Approximate values from a learned model for possibly hypothetical materials:

an ML model of a dielectric-dependent hybrid with spin–orbit coupling run on Sr0.5Pb0.5Sn0.75Ti0.25O3/La0.5Bi0.5In0.5Lu0.5O3 heterojunction, (001) orientation, at the in-plane lattice constant of PbSnO3 (remark: this method failed a lab check) finished: valence band offset (Sr0.5Pb0.5Sn0.75Ti0.25O3 relative to La0.5Bi0.5In0.5Lu0.5O3) = -0.22 eV
ML-r²SCAN and HSE06 run on Ca2MoO4 [Pbca] finished: low-frequency dielectric constant = 15.5
ML-r²SCAN+rVV10 run on MoSSe monolayer (Se side down) supported on Sn (100) finished: unrelaxed work of adhesion = 0.41 J m⁻²
ML-DD-RSH-CAM run on monoclinic LuTaO4 [P2/c], W_Ta (remark: further charges may be stable) finished: (0/-) CTL above the VBM = 5.15 eV
ML-r²SCAN with HSE06's shift run on amorphous Si70B16Al14 oxynitride with 71% N (remark: a learned potential made the glass; this method failed a lab check) finished: estimated Tauc gap = 4.75 eV
ML-r²SCAN+rVV10 and HSE06 run on tetragonal Si6Te3C4S2 [P-4] finished: optical permittivity ε_opt = 7.60
ML-DFT (r2SCAN) run on trigonal TiZrN [P3m1] finished: shear modulus μ = 73 GPa
ML-r²SCAN+rVV10 run on monoclinic SrBi3AsSe9 [Cc] finished: estimated VBM–CBM gap = 0.97 eV
ML-r²SCAN+U run on MnUF6·3H2O [C2/c] finished: CBM effective mass = 21.0 m_e
ML-r²SCAN+rVV10 with HSE06 band edges run on BaF2 (110)/Ca4P2O (101) interface, lattice match 2 finished: valence band offset (BaF2 relative to Ca4P2O) = -6.14 eV
ML-DFT (r2SCAN) run on tetragonal TePdMg [I4mm] finished: E_f = -0.66 eV/atom
ML-DFT (r2SCAN) run on crystalline WCa on amorphous Al2O3 with 4.5 O/nm² between them (remark: a learned potential made the glass) finished: unrelaxed W_sep = 2.52 J m⁻²